Task: estimate the ML model of a dielectric-dependent hybrid+SOC result for the junction between PbTiO₃ and YSc₀.₅In₀.₅O₃, pseudomorphic on SrTiO₃(001) (remark: this method failed a lab check).
Answer: conduction band offset (YSc₀.₅In₀.₅O₃ relative to PbTiO₃) 3.01 eV

Q: What does an ML model of a dielectric-dependent hybrid+SOC give for SrHfO3/BaZr0.5Ti0.5O3 on LaYO3(001) (remark: this method failed a lab check)?
A: The conduction band offset (BaZr₀.₅Ti₀.₅O₃ relative to SrHfO₃) is -1.91 eV.

Q: What does an ML model of a dielectric-dependent hybrid+SOC give for the junction between β-Al₁.₂₅Ga₀.₇₅O₃ and β-Al₀.₅Ga₁.₅O₃, pseudomorphic on β-Al₀.₂₅In₀.₂₅Ga₁.₅O₃(001) (remark: this method failed a lab check)?
A: The conduction band offset (β-Al₀.₅Ga₁.₅O₃ relative to β-Al₁.₂₅Ga₀.₇₅O₃) is -0.72 eV.

Task: estimate the ML model of a dielectric-dependent hybrid+SOC result for the junction between β-In₀.₂₅Ga₁.₇₅O₃ and β-Al₀.₇₅Ga₁.₂₅O₃, pseudomorphic on β-Al₀.₅Ga₁.₅O₃(010) (remark: this method failed a lab check).
Answer: conduction band offset (β-Al₀.₇₅Ga₁.₂₅O₃ relative to β-In₀.₂₅Ga₁.₇₅O₃) 1.07 eV

Q: What does an ML model of a dielectric-dependent hybrid+SOC give for SrZr0.5Hf0.5O3/K0.5Ag0.5Ta0.75Nb0.25O3 on KTaO3(001) (remark: this method failed a lab check)?
A: The conduction band offset (K₀.₅Ag₀.₅Ta₀.₇₅Nb₀.₂₅O₃ relative to SrZr₀.₅Hf₀.₅O₃) is -2.23 eV.

Task: estimate the ML model of a dielectric-dependent hybrid+SOC result for KTaO3/BaZr0.5Ti0.5O3 on SrTiO3(001) (remark: this method failed a lab check).
Answer: conduction band offset (BaZr₀.₅Ti₀.₅O₃ relative to KTaO₃) 0.49 eV

Q: What does an ML model of a dielectric-dependent hybrid+SOC give for the junction between NaNb₀.₇₅Sb₀.₂₅O₃ and La₀.₅Y₀.₅ScO₃, pseudomorphic on LaSc₀.₅In₀.₅O₃(001) (remark: this method failed a lab check)?
A: The conduction band offset (La₀.₅Y₀.₅ScO₃ relative to NaNb₀.₇₅Sb₀.₂₅O₃) is 2.89 eV.

Task: estimate the ML model of a dielectric-dependent hybrid+SOC result for the junction between BaSn₀.₂₅Ti₀.₇₅O₃ and K₀.₅Ag₀.₅SbO₃, pseudomorphic on Ba₀.₅Ca₀.₅HfO₃(001) (remark: this method failed a lab check).
Answer: conduction band offset (K₀.₅Ag₀.₅SbO₃ relative to BaSn₀.₂₅Ti₀.₇₅O₃) -1.83 eV

Q: What does an ML model of a dielectric-dependent hybrid+SOC give for La0.5Bi0.5Al0.5Lu0.5O3/Ca0.5Pb0.5SnO3 on LaScO3(001) (remark: this method failed a lab check)?
A: The conduction band offset (Ca₀.₅Pb₀.₅SnO₃ relative to La₀.₅Bi₀.₅Al₀.₅Lu₀.₅O₃) is -0.62 eV.

Q: What does an ML model of a dielectric-dependent hybrid+SOC give for the junction between Ca₀.₅Pb₀.₅HfO₃ and Ba₀.₅Sr₀.₅Zr₀.₂₅Sn₀.₇₅O₃, pseudomorphic on LaScO₃(001) (remark: this method failed a lab check)?
A: The conduction band offset (Ba₀.₅Sr₀.₅Zr₀.₂₅Sn₀.₇₅O₃ relative to Ca₀.₅Pb₀.₅HfO₃) is -0.89 eV.

Q: What does an ML model of a dielectric-dependent hybrid+SOC give for the junction between La₀.₅Y₀.₅LuO₃ and BaTiO₃, pseudomorphic on PbSn₀.₇₅Ti₀.₂₅O₃(001) (remark: this method failed a lab check)?
A: The conduction band offset (BaTiO₃ relative to La₀.₅Y₀.₅LuO₃) is -3.53 eV.

Q: What does an ML model of a dielectric-dependent hybrid+SOC give for the junction between CaSnO₃ and NaTaO₃, pseudomorphic on BaTiO₃(001) (remark: this method failed a lab check)?
A: The conduction band offset (NaTaO₃ relative to CaSnO₃) is -0.14 eV.

Task: estimate the ML model of a dielectric-dependent hybrid+SOC result for the junction between β-Al₁.₂₅In₀.₅Ga₀.₂₅O₃ and β-Al₁.₅Ga₀.₅O₃, pseudomorphic on β-AlGaO₃(001) (remark: this method failed a lab check).
Answer: conduction band offset (β-Al₁.₅Ga₀.₅O₃ relative to β-Al₁.₂₅In₀.₅Ga₀.₂₅O₃) 1.00 eV

Task: estimate the ML model of a dielectric-dependent hybrid+SOC result for the junction between β-AlGaO₃ and β-Al₀.₅In₀.₂₅Ga₁.₂₅O₃, pseudomorphic on β-Al₀.₇₅In₀.₅Ga₀.₇₅O₃(010) (remark: this method failed a lab check).
Answer: conduction band offset (β-Al₀.₅In₀.₂₅Ga₁.₂₅O₃ relative to β-AlGaO₃) -0.78 eV

Q: What does an ML model of a dielectric-dependent hybrid+SOC give for the junction between LaGaO₃ and PbZr₀.₇₅Hf₀.₂₅O₃, pseudomorphic on LaScO₃(001) (remark: this method failed a lab check)?
A: The conduction band offset (PbZr₀.₇₅Hf₀.₂₅O₃ relative to LaGaO₃) is -1.28 eV.

Q: What does an ML model of a dielectric-dependent hybrid+SOC give for the junction between KNbO₃ and SrHfO₃, pseudomorphic on Ba₀.₅Pb₀.₅Zr₀.₅Ge₀.₅O₃(001) (remark: this method failed a lab check)?
A: The conduction band offset (SrHfO₃ relative to KNbO₃) is 3.00 eV.